{"formula": "Gd2Cl", "sg": "I4/mcm", "xc": "ML-r²SCAN", "shear modulus G [GPa]": 25.0}
{"formula": "SrZrN2", "sg": "P21/c", "xc": "ML-r²SCAN", "formation energy [eV/atom]": -1.54}
{"formula": "Mg5Ga2/CdSe(0001) contact", "xc": "ML-r2SCAN with HSE06 band edges", "remark": "this method failed a lab check", "electron barrier height [eV]": -0.48}
{"formula": "GaSb/MgSe0.9375Te0.0625 heterojunction, pseudomorphic on GaAs(001)", "xc": "ML-HSE06 + spin-orbit coupling", "remark": "this method failed a lab check", "CBO (second layer relative to the first layer) [eV]": 0.11}
{"formula": "amorphous Na77B23 oxynitride with 48% N", "xc": "ML-r²SCAN", "remark": "a learned potential made the glass", "DC dielectric constant": 8.3}
{"formula": "SiAs4Se8", "sg": "F-43m", "case": "O on Se's site, in the growth that favours it most", "xc": "ML-r2SCAN+rVV10 with HSE06 band edges", "remark": "further charges may be stable", "formation energy for E_F in the middle of the band gap [eV]": 0.88}
{"formula": "Zr6CuIn2", "sg": "P4mm", "xc": "ML-r²SCAN", "formation energy [eV/atom]": -0.22}
{"formula": "BP", "sg": "F-43m", "case": "beryllium replacing boron, optimal growth conditions for forming the defect", "xc": "ML-r2SCAN with HSE06 band edges", "remark": "further charges may be stable", "formation energy for E_F in the middle of the band gap [eV]": 0.76}
{"formula": "V3Ge(10-11) slab", "sg": "P63/mmc", "xc": "ML-r²SCAN", "r²SCAN adsorption energy of H [eV]": -1.20}
{"formula": "amorphous Nb0.06Si0.71B0.23", "xc": "ML-r²SCAN", "remark": "a learned potential made the glass", "energy of formation [eV/atom]": 0.25}
{"formula": "Ba3DyN3", "sg": "P63/m", "xc": "ML-r²SCAN", "bulk modulus K [GPa]": 43.4}
{"formula": "Ni2V2S(0001) slab", "sg": "P-3m1", "xc": "ML-RPBE", "RPBE E_ad(CO) [eV]": -0.99}